{"compound": "Ba6Po2Se3S", "space_group": "C2/m", "system": "at 300 K", "method": "ML-r2SCAN+rVV10", "κ_lat [W/(m·K)]": 2.64}